Task: estimate the ML-HSE06 result for substitutional barium on the iodine site in LuK2IO6 in P-1 (remark: further charges may be stable).
Answer: donor level (+/0) above Ev 1.2 eV

Task: estimate the ML-r²SCAN+rVV10 result for a-P2O5–ZnO–GeO2 (41.8 mol% P2O5, 32.6 mol% ZnO, 25.5 mol% GeO2) (remark: a learned potential made the glass).
Answer: tensile modulus 54 GPa

Task: estimate the ML-r2SCAN result for AlMgPSe in C2/c.
Answer: optical dielectric constant calculated with r2SCAN 5.6

Q: What does ML-r²SCAN+rVV10 give for PtBa4Te3 in Cmmm?
A: The ΔEf is -1.7 eV per atom.

Q: What does ML-RPBE give for a (001) slab of Al15ZrTiPa3Lu20C32 in Cm?
A: The RPBE-calculated chlorine adsorption energy ΔE_Cl* is -2.3 eV.

Q: What does ML-r2SCAN give for the Bi_Nb + Nb_Bi antisite pair in NbBiBaO6 in P-31c (charge: 0)?
A: The formation energy of a close antisite pair is -0.1 eV.

Q: What does ML-r²SCAN+rVV10 with HSE06 band edges give for LiOH(001) [P4/nmm]/BeO(10-10) [P6_3mc]?
A: The valence band offset of LiOH with respect to BeO is 0.3 eV.

Task: estimate the ML-r²SCAN and r²SCAN+rVV10 result for MgLuAlSe4 in I-4.
Answer: static relative permittivity 10